Neural-network predictions for real and hypothetical materials (not simulated directly).

We ran ML-r2SCAN meta-GGA on Cr6AlSn (100) (P4/ncc, no. 130) and found that its surface energy γ is 1.7 J/m2.